Crystal; Space group; Case; Functional; Remark; Result
B₇Ho₃Ta; Cmcm, #63; B hopping between interstitial positions, path: the easiest; ML-r2SCAN on a learned potential's paths; -; diffusion barrier 0.3 eV
AlNaTe₂; Pbcm, #57; -; ML-r2SCAN+rVV10; -; isotopically pure average lattice thermal conductivity at room temperature (r2SCAN, BTE) 0.8 W m⁻¹ K⁻¹
Hf3Zr8Ti2Nb3; Pmm2; -; ML-DFT-r2SCAN; -; predicted electronic band gap 0.0 eV
NbRuSb; F-43m; C on Sb's site; ML-DFT-HSE06; further charges may be stable; (0/+1) thermodynamic transition level above the valence band edge 0.4 eV
NdNi4Cu; Cmmm; -; ML-DFT-r2SCAN; 4f levels left out; predicted electronic band gap 0.0 eV
InS₅TaTl₂; I4/m, #87; -; ML-r2SCAN and PBEsol+U; -; static k value 46
B₄Fe₄Mg; P4₂/n, #86; -; ML-DFT-r2SCAN; -; bulk resistivity at room temperature 96 μΩ·cm
amorphous Hf78Sc13Ta9 oxynitride with 10% N; -; -; ML-DFT-r2SCAN; a learned potential made the glass; static relative permittivity εr 21